Estimates from a network trained on simulations for real and hypothetical materials:

Crystal & Functional & Remark & Separation work [J/m^2] \\
\hline
hexagonal Co(0001)/cubic CdTe(110) interface & ML-r²SCAN+rVV10 & this method failed a lab check & 1.39 \\
face-centered cubic Ag(100)/orthorhombic InGaN$_2$(100) [wurtzite (11-20)] interface & ML-r²SCAN+rVV10 & this method failed a lab check & 1.56 \\